# ML estimates for materials that may not exist

Calculations on a (100)-oriented La2Ho5Mg24Ga4 surface [P4mm] with ML-r²SCAN yield a surface energy σ of 0.94 J m-2.

Calculations on a neutral oxygen-site vacancy in AcIr4O8 [P-1] (in the oxygen-rich limit) with ML-r2SCAN+U yield a defect formation enthalpy ΔH_f of 3.14 eV.

With ML-HSE, we obtain for a (101)-oriented In2SiTe surface [I-42d] (from the bulk band edges) an ionization energy of 4.95 eV.

Calculations on the interface between MgCu2 and AlGaAs2(110) with ML-r2SCAN with HSE06 band edges (remark: this method failed a lab check) yield a Schottky barrier Φ_n of 0.86 eV.

With ML-DD-r2SCANH, we obtain for RbPaOS2 [P21/m] an estimated bandgap energy of 4.26 eV.

With ML-r2SCAN+rVV10, we obtain for CuAlSi2N4 [I-4] a bulk modulus K of 238 GPa.

Calculations on Fm-3m SrO(100) on a Pnma YF3(010) substrate with ML-r2SCAN+rVV10 (remark: this method failed a lab check) yield a work of separation of 0.56 J m-2.

With ML-r²SCAN, we obtain for the AlZr/HfSiO4 interface, with 7 O/nm² at the interface (remark: a learned potential made the glass) a work of adhesion W_ad for rigid separation of 1.89 J m-2.